Estimates for ideal, clean interfaces

Formula, Functional, Remark, Work of separation W_sep [J/m²]
P63/mmc Re(10-11) on P21212 Pd7Se4(010), estimated r²SCAN+rVV10, -, 3.6
In(110) with a Pt3Ge(101) overlayer, estimated r²SCAN+rVV10, -, 2.3
Cu2ZnGeS4(001) with a LiGa(111) overlayer, estimated r²SCAN+rVV10, this method failed a lab check: work of separation, 1.2
VIr3(110) with a V2AlC(0001) overlayer, estimated r²SCAN+rVV10, -, 5.8